Neural-network predictions for known or invented materials (not calculations):

formula & symmetry & method & result \\
\hline
TiPtFe & Cmcm, orthorhombic & ML-DFT-r2SCAN & unscreened plasma frequency 4.05 eV \\
Ca$_2$TiO$_4$ & Pnma, orthorhombic & ML-r²SCAN, quasi-harmonic to first order & average linear CTE at 300 K (r2SCAN) 8.5 10⁻⁶/K \\